3C-SiC(001)/PdZn interface by ML-r2SCAN → specific interfacial energy 1.44 J/m²
Fm-3m Pd(110) on Fd-3m ZnAl2O4(110) by ML-r2SCAN+rVV10 (remark: this method failed a lab check) → separation work 1.45 J/m²